Machine-learning estimates, not calculations

- Ti(0001) on C(111) (diamond structure): ML-predicted r²SCAN+rVV10 (remark: this method failed its lab check) work of separation 3.52 J/m²